# Approximate values from a learned model for possibly hypothetical materials (not first-principles results)

Calculations on ZrAu2NiO4(131) surface (#15) (from the bulk band edges) with ML-hybrid DFT (HSE06) yield an ionization energy of 5.54 eV.
Calculations on the Li2WS4 bilayer with ML-r2SCAN+rVV10 (remark: this method failed a lab check) yield a work of separation of 0.179 J/m².
With ML-r2SCAN with HSE06 band edges, we obtain for a Ce_Mg center in Al2Mg3Si3O12 (#230) (growth conditions giving the lowest defect formation energy) (remark: further charges may be stable) a formation energy with Fermi level in mid gap of 0.34 eV.
Calculations on a largely disordered Mg3Ba/ZrO2 gate stack with ML-DFT (r2SCAN) (remark: a learned potential made the glass) yield a unrelaxed work of separation of 2.59 J/m².